Properties predicted by machine learning for materials that may not exist (not first-principles results).

ML-HSE06+SOC run on MgSSe (6.25% Se)/AlGaAs (62.5% Al) interface, strained to MgS0.9375Te0.0625 (001) (remark: this method failed a lab check) finished: valence-band edge of the first layer above that of the second layer = -2.15 eV
ML-r2SCAN meta-GGA run on amorphous In79Zn14Si7 oxide (remark: a learned potential made the glass) finished: static k value = 15.1
an ML model of a learned potential run on amorphous Sb9Si3Se56S32 finished: specific mass = 3.62 g/cm^3
ML-r2SCAN with hybrid band edges run on InGaAs2 with an a-La0.6Si0.4O1.03N0.44 overlayer (remark: a learned potential made the glass; this method failed a lab check) finished: conduction band discontinuity (insulator minus the semiconductor) = 2.70 eV
ML-r2SCAN meta-GGA run on Sr4SiGeO8 (space group No. 34) finished: optical dielectric constant = 3.11
ML-r2SCAN+rVV10 run on Rb2BaSnTe4 (space group I-42m) finished: shear modulus G = 9.7 GPa
ML-r2SCAN+rVV10 with HSE06 band edges run on MgAu(100)/BaBr2(100) Schottky contact, coincidence cell 2 (remark: this method failed a lab check) finished: φBn = 1.64 eV
ML-r2SCAN meta-GGA run on PbBe(AuO4)F (space group No. 9) finished: effective mass of a hole (m*h) = 3.23 m₀
ML-r2SCAN+rVV10 run on Re(0001)–PtTe2 monolayer interface finished: work of adhesion W_adh for rigid separation = 1.73 J/m²
ML-r2SCAN with HSE06 band edges run on Zn2SeTe (space group No. 156), Te_i center, optimal growth conditions for forming the defect (remark: further charges may be stable) finished: formation energy ΔEf with the Fermi level at the center of the bandgap = 2.59 eV
ML-r2SCAN meta-GGA run on Hf2SePTe2 (space group No. 164) finished: estimated E_gap = 0.00 eV
ML-r2SCAN meta-GGA run on Cs2Li2HfS4 (space group No. 132), V_Hf^0 center, Hf-rich chemical potentials finished: formation energy E_f = 8.19 eV
ML-r2SCAN meta-GGA run on Cu7Zn4In (space group No. 2) finished: unscreened plasma frequency = 7.56 eV
ML-r2SCAN meta-GGA run on Ge3As2Te6 (space group No. 186) finished: average electron effective mass = 0.253 m₀
ML-r2SCAN+rVV10 run on Sb4Te3Se3 (space group Cm) finished: average electron effective mass = 0.181 m₀
ML-r2SCAN with HSE06 band edges run on Mg3Sb2 (space group P2/m), Sb on Mg's site (remark: further charges may be stable) finished: acceptor ionization energy (0/−) = 0.66 eV